Task: estimate the ML-r²SCAN+U result for Zr4As2O11 (P-1, #2).
Answer: volumetric mass density 5.21 g/cm^3